# Surrogate-model predictions for real and hypothetical materials

With ML-r2SCAN, we obtain for the yttrium tungsten silicide YW₂Si₂ (I4/mmm) a plasma frequency of 4.25 eV.